Crystal, Symmetry, Method, Real refractive index (589 nm)
TeSeSO, P2₁2₁2₁, ML-r2SCAN+rVV10 shifted to the HSE06 gap, 3.22